Estimates from a network trained on simulations for known or invented materials (not simulated directly):

ML-r2SCAN+rVV10 gives a neutral Zn vacancy in Zn2TeS (space group Cm) (Zn-rich) a formation energy E_f of 2.66 eV.
ML-r2SCAN meta-GGA gives MgCdZnAs₂ (space group I4₁/acd) a static k value of 29.0.
ML-r2SCAN+rVV10 gives a trigonal SrMg₂Sb₂(0001)/monoclinic zirconium molybdate (001) junction (remark: this method failed a lab check) a work of separation of 0.86 J/m^2.
ML-r2SCAN meta-GGA predicts that YCu3Zn2 (space group Cmmm) has a shear modulus of 50 GPa.
an ML model of the study of a defect (r2SCAN, against HSE06's band edges, with one trapped carrier's self-interaction removed) gives hydrogen at an interstitial site in MgTi₃V₂Si₂O₁₆ (space group C2/m) (remark: further charges may be stable) an energy of formation of the defect with the Fermi energy at the gap centre, in the growth limit that favours it of -0.61 eV.
ML-HSE06 hybrid DFT gives Sm₃SbO₇ (space group P4/nmm) (remark: 4f levels left out) an estimated bandgap of 4.48 eV.
ML-r2SCAN meta-GGA gives the Rh₂Sn/silicon(111) metal-semiconductor junction, with Er segregation a specific interfacial energy of -1.28 J/m^2.
ML-r2SCAN meta-GGA predicts that a (111)-oriented GeOs₂W surface (space group Pm3̄n) has a γ_surf of 1.85 J/m^2.
ML-r2SCAN meta-GGA predicts that a (001)-oriented TiY₄N₅ surface (space group I4/m) has a γ_surf of 1.06 J/m^2.
ML-HSE06, on the structure from r2SCAN predicts that SrCaN₂O₂ (space group C2) has an optical dielectric constant ε∞ calculated with HSE06 of 3.04.
ML-HSE06 hybrid DFT gives Cu2MnSnSe4 (space group I-42m) an estimated bandgap of 0.86 eV.
ML-r2SCAN+rVV10 gives a-Si–Te (29 at.% Si and 71 at.% Te) (remark: a learned potential made the glass) a density ρ of 4.51 g/cc.
ML-r2SCAN+rVV10 gives a-Zr-Hf-W-O-N (cation ratio Zr:Hf:W = 38:36:26, N/(N+O) = 0.29) (remark: a learned potential made the glass) a density ρ of 7.56 g/cc.
ML-r2SCAN meta-GGA gives a-Si-Mg-O-N (cation ratio Si:Mg = 63:37, N/(N+O) = 0.6) (remark: a learned potential made the glass) a zero-frequency dielectric constant of 9.1.
ML-HSE06+SOC gives the junction between SiGe (Ge fraction 0.9375) and germanium, (110) orientation, at the in-plane lattice constant of Si₀.₅Ge₀.₅ (remark: this method failed a lab check) a conduction band offset of Ge with respect to Si₀.₀₆₂₅Ge₀.₉₃₇₅ of -0.01 eV.
ML-r2SCAN meta-GGA predicts that a (105)-oriented VPd₂Si₂ surface (space group I4/mmm) has a vacuum work function of 4.59 eV.